Surrogate-model predictions

estimated HSE06 predicts that a vacancy of O next to interstitial Ni in monoclinic HfO2 (P21/c) (remark: shallow levels aren't counted) has a trap level Et − Ev (3+/2+) of 2.22 eV.